Machine-learning estimates for materials that may not exist (not simulated directly).

Compound & Space group & System & Functional & Ionization energy [eV] \\
\hline
orthorhombic Sb2GeO5 & Pnnm, #58 & (110) surface & ML-r²SCAN & 6.0 \\
NiO2 & C2/m & (130) surface & ML-r²SCAN & 6.9 \\
Cd2GeO4 & P4122 & (001) surface & ML-r²SCAN & 5.8 \\
orthorhombic sodium copper niobium sulfide (NaCu2NbS4) & Ama2, #40 & (010) surface & ML-r2SCAN+rVV10 & 5.1 \\